Estimated by a model fitted to DFT

When F-43m InP(110) on Ama2 Sr2SnS4(010) is calculated with ML-r2SCAN+rVV10, the work of separation (WoS) is 0.78 J m⁻².
We ran ML-r2SCAN+rVV10 on Pm-3m MgAu(111) on Pm-3m KMgH3(110) (remark: this method failed a lab check: work of separation) and found that its work of separation (WoS) is 1.06 J m⁻².